Machine-learning estimates for known or invented materials:

Within ML-r²SCAN+rVV10, the point defect v_Au[0] in orthorhombic Na2AuAs [Cmcm, no. 63] (Au-rich chemical potentials) is found to have a defect formation energy of 1.39 eV. The point defect v_S[0] in tetragonal ScNiBS [P4/nmm, no. 129] (S-rich chemical potentials) was studied in ML-r²SCAN, where its defect formation energy equals 3.67 eV. Within ML-r²SCAN+U, the point defect v_Cu[0] in triclinic BiCuO3 [P-1, no. 2] (Cu-rich chemical potentials) is found to have a defect formation energy of 3.34 eV. The point defect v_Rh[0] in cubic Rh2MnBi [Fm-3m, no. 225] (Rh-rich chemical potentials) was studied in ML-r²SCAN, where its defect formation energy equals 0.02 eV. Within ML-r²SCAN, the point defect v_Y[0] in tetragonal Sr2AgY7 [P-4m2, no. 115] (Y-rich chemical potentials) is found to have a defect formation energy of 1.22 eV. Within ML-r²SCAN, the point defect v_N[0] in triclinic ScTi5N4 [P-1, no. 2] (N-rich chemical potentials) is found to have a defect formation energy of 4.14 eV. Within ML-r²SCAN, the point defect v_Sn[0] in orthorhombic Si2Sn [Pnma, no. 62] (Sn-rich chemical potentials) is found to have a defect formation energy of 2.09 eV. The point defect v_O[0] in triclinic FSbTeO5 [P-1, no. 2] (O-rich chemical potentials) was studied in ML-r²SCAN, where its defect formation energy equals 2.10 eV. The point defect v_Ag[0] in monoclinic Ba8Sr2Zn2Tc2Ag5 [P2/m, no. 10] (Ag-rich chemical potentials) was studied in ML-r²SCAN, where its defect formation energy equals 0.45 eV. Within ML-r²SCAN, the point defect v_O[0] in tetragonal CaO3 [P-421m, no. 113] (O-rich chemical potentials) is found to have a defect formation energy of 0.30 eV. The point defect v_Ag[0] in trigonal AgScS2 [P-3m1, no. 164] (Ag-rich chemical potentials) was studied in ML-r²SCAN, where its defect formation energy equals 0.46 eV. A neutral Nb vacancy in Nb2MnCo3 [R-3m] (Nb-rich) was studied in ML-r²SCAN, where its defect formation energy equals 2.68 eV. A neutral Sb vacancy in GaSbSe3 [Pnma] (Sb-rich) was studied in ML-r²SCAN+rVV10, where its defect formation energy equals 2.56 eV. The point defect v_La[0] in tetragonal La2MnAgAs2O2 [P-4m2, no. 115] (La-rich chemical potentials) was studied in ML-r²SCAN, where its defect formation energy equals 8.14 eV. The point defect v_Sc[0] in orthorhombic Sc4Ga3Ge [Pmm2, no. 25] (Sc-rich chemical potentials) was studied in ML-r²SCAN, where its defect formation energy equals 2.92 eV. Within ML-r²SCAN+rVV10, the point defect v_Se[0] in trigonal Ca4Cd2Sb2Se3 [P-3m1, no. 164] (Se-rich chemical potentials) is found to have a defect formation energy of 5.13 eV. The point defect v_As[0] in monoclinic IrPdAs4 [P21/c, no. 14] (As-rich chemical potentials) was studied in ML-r²SCAN, where its defect formation energy equals 2.26 eV. Within ML-r²SCAN, a neutral Zr vacancy in LaThZr2Sb2 [P-1] (Zr-rich) is found to have a defect formation energy of 1.34 eV. Within ML-r²SCAN, a neutral Si vacancy in CaSr2MgSi2O8 [P-3m1] (Si-rich) is found to have a defect formation energy of 13.45 eV. Within ML-r²SCAN+rVV10, the point defect v_C[0] in monoclinic Sn4(CO3)I6·H2O [P21/m, no. 11] (C-rich chemical potentials) is found to have a defect formation energy of 3.58 eV. Within ML-r²SCAN+rVV10, a neutral Cs vacancy in Cs7Al7Ga2Se19 [P43] (Cs-rich) is found to have a defect formation energy of 3.96 eV. The point defect v_Te[0] in orthorhombic RbBa2YTe4 [Cmmm, no. 65] (Te-rich chemical potentials) was studied in ML-r²SCAN+rVV10, where its defect formation energy equals 4.40 eV. A neutral O vacancy in Mg2TiO4 [P4122] (O-rich) was studied in ML-r²SCAN, where its defect formation energy equals 6.55 eV. Within ML-r²SCAN, the point defect v_O[0] in triclinic BaAg2CuNb2O8 [P-1, no. 2] (O-rich chemical potentials) is found to have a defect formation energy of 2.92 eV. Within ML-r²SCAN, a neutral C vacancy in TbNi2B2C [I4/mmm] (C-rich) is found to have a defect formation energy of 0.68 eV. A neutral Au vacancy in Mg7Au [Fm-3m] (Au-rich) was studied in ML-r²SCAN, where its defect formation energy equals 2.01 eV. The point defect v_O[0] in beta-NaHSO4 (O-rich chemical potentials) was studied in ML-r²SCAN, where its defect formation energy equals 2.54 eV. Within ML-r²SCAN, a neutral O vacancy in Sr6TaOsO10 [Pbca] (O-rich) is found to have a defect formation energy of 5.04 eV. The point defect v_N[0] in triclinic Mg3Sn3P4N2 [P1, no. 1] (N-rich chemical potentials) was studied in ML-r²SCAN, where its defect formation energy equals 1.81 eV. Within ML-r²SCAN, a neutral Y vacancy in Sr6YRh(BO3)6 [R-3] (Y-rich) is found to have a defect formation energy of 12.70 eV. A neutral O vacancy in Li2Hf2O5 [Pbcn] (O-rich) was studied in ML-r²SCAN, where its defect formation energy equals 6.80 eV. Within ML-r²SCAN, a neutral N vacancy in Sr4Bi2N [I4/mmm] (N-rich) is found to have a defect formation energy of 0.49 eV.